{"formula": "amorphous Si62Co38 oxide", "xc": "ML-r²SCAN with HSE06's shift", "remark": "a learned potential made the glass; this method failed a lab check", "estimated Tauc-plot optical bandgap [eV]": 4.5}
{"formula": "amorphous Al-Se-Sb (29 at.% Se and 23 at.% Sb, balance Al)", "xc": "ML-r²SCAN with HSE06's shift", "remark": "a learned potential made the glass; this method failed a lab check", "estimated Tauc-plot optical bandgap [eV]": 1.4}
{"formula": "amorphous P-Al-S (44 at.% Al and 5 at.% S, balance P)", "xc": "ML-r²SCAN with HSE06's shift", "remark": "a learned potential made the glass; this method failed a lab check", "estimated Tauc-plot optical bandgap [eV]": 2.3}
{"formula": "amorphous Ge51Zr49 oxide", "xc": "ML-r²SCAN with HSE06's shift", "remark": "a learned potential made the glass; this method failed a lab check", "estimated Tauc-plot optical bandgap [eV]": 5.1}
{"formula": "amorphous titanium hafnium tantalum oxide (Ti0.83Hf0.1Ta0.07O2.035)", "xc": "ML-r²SCAN with HSE06's shift", "remark": "a learned potential made the glass; this method failed a lab check", "estimated Tauc-plot optical bandgap [eV]": 4.1}
{"formula": "amorphous Si24Se55S21", "xc": "ML-r²SCAN with HSE06's shift", "remark": "a learned potential made the glass; this method failed a lab check", "estimated Tauc-plot optical bandgap [eV]": 2.2}
{"formula": "amorphous Nb-Ge-Se (18 at.% Ge and 5 at.% Se, balance Nb)", "xc": "ML-r²SCAN with HSE06's shift", "remark": "a learned potential made the glass; this method failed a lab check", "estimated Tauc-plot optical bandgap [eV]": 2.8}
{"formula": "amorphous SiMgON (35.1 at.% Si, 4.8 at.% Mg, 30 at.% O and 30 at.% N)", "xc": "ML-r²SCAN with HSE06's shift", "remark": "a learned potential made the glass; this method failed a lab check", "estimated Tauc-plot optical bandgap [eV]": 5.1}
{"formula": "amorphous Se-Te-Ge (11 at.% Te and 10 at.% Ge, balance Se)", "xc": "ML-r²SCAN with HSE06's shift", "remark": "a learned potential made the glass; this method failed a lab check", "estimated Tauc-plot optical bandgap [eV]": 1.3}
{"formula": "amorphous Te-Sb-N (32 at.% Sb and 10 at.% N, balance Te)", "xc": "ML-r²SCAN with HSE06's shift", "remark": "a learned potential made the glass; this method failed a lab check", "estimated Tauc-plot optical bandgap [eV]": 0.7}
{"formula": "amorphous scandium hafnium lanthanum oxide (Hf/(Sc+Hf+La) = 0.4, La/(Sc+Hf+La) = 0.17)", "xc": "ML-r²SCAN with HSE06's shift", "remark": "a learned potential made the glass; this method failed a lab check", "estimated Tauc-plot optical bandgap [eV]": 5.4}
{"formula": "amorphous SrSiZrAlON (12.3 at.% Sr, 11.9 at.% Si, 9.8 at.% Zr, 8.5 at.% Al, 36.3 at.% O and 21.3 at.% N)", "xc": "ML-r²SCAN with HSE06's shift", "remark": "a learned potential made the glass; this method failed a lab check", "estimated Tauc-plot optical bandgap [eV]": 3.9}
{"formula": "amorphous Se-Te-Sb (28 at.% Te and 20 at.% Sb, balance Se)", "xc": "ML-r²SCAN with HSE06's shift", "remark": "a learned potential made the glass; this method failed a lab check", "estimated Tauc-plot optical bandgap [eV]": 0.8}
{"formula": "amorphous lutetium niobium tantalum oxide (Nb/(Lu+Nb+Ta) = 0.31, Ta/(Lu+Nb+Ta) = 0.09)", "xc": "ML-r²SCAN with HSE06's shift", "remark": "a learned potential made the glass; this method failed a lab check", "estimated Tauc-plot optical bandgap [eV]": 4.5}
{"formula": "amorphous BSiZrON (16.6 at.% B, 11.8 at.% Si, 8.5 at.% Zr, 58 at.% O and 5 at.% N)", "xc": "ML-r²SCAN with HSE06's shift", "remark": "a learned potential made the glass; this method failed a lab check", "estimated Tauc-plot optical bandgap [eV]": 5.1}
{"formula": "amorphous HfBaON (34.1 at.% Hf, 8 at.% Ba, 21.4 at.% O and 36.5 at.% N)", "xc": "ML-r²SCAN with HSE06's shift", "remark": "a learned potential made the glass; this method failed a lab check", "estimated Tauc-plot optical bandgap [eV]": 3.0}
{"formula": "amorphous aluminum silicon germanium titanium oxide (Si/(Al+Si+Ge+Ti) = 0.28, Ge/(Al+Si+Ge+Ti) = 0.25, Ti/(Al+Si+Ge+Ti) = 0.06)", "xc": "ML-r²SCAN with HSE06's shift", "remark": "a learned potential made the glass; this method failed a lab check", "estimated Tauc-plot optical bandgap [eV]": 4.9}
{"formula": "amorphous Te-Zr-Hf-O (cation ratio Te:Zr:Hf = 66:20:14)", "xc": "ML-r²SCAN with HSE06's shift", "remark": "a learned potential made the glass; this method failed a lab check", "estimated Tauc-plot optical bandgap [eV]": 3.7}
{"formula": "amorphous Te77Ba23 oxide", "xc": "ML-r²SCAN with HSE06's shift", "remark": "a learned potential made the glass; this method failed a lab check", "estimated Tauc-plot optical bandgap [eV]": 3.7}
{"formula": "amorphous Ge-P-S (26 at.% P and 23 at.% S, balance Ge)", "xc": "ML-r²SCAN with HSE06's shift", "remark": "a learned potential made the glass; this method failed a lab check", "estimated Tauc-plot optical bandgap [eV]": 0.5}
{"formula": "amorphous tellurium niobium oxide (Nb/(Te+Nb) = 0.32)", "xc": "ML-r²SCAN with HSE06's shift", "remark": "a learned potential made the glass; this method failed a lab check", "estimated Tauc-plot optical bandgap [eV]": 3.6}
{"formula": "amorphous Zr-doped SnO2 (19 cation % Zr)", "xc": "ML-r²SCAN with HSE06's shift", "remark": "a learned potential made the glass; this method failed a lab check", "estimated Tauc-plot optical bandgap [eV]": 2.8}
{"formula": "amorphous Se-As-Si-Ge (18 at.% As, 15 at.% Si and 8 at.% Ge, balance Se)", "xc": "ML-r²SCAN with HSE06's shift", "remark": "a learned potential made the glass; this method failed a lab check", "estimated Tauc-plot optical bandgap [eV]": 1.8}
{"formula": "amorphous Zn65As35 oxide", "xc": "ML-r²SCAN with HSE06's shift", "remark": "a learned potential made the glass; this method failed a lab check", "estimated Tauc-plot optical bandgap [eV]": 3.2}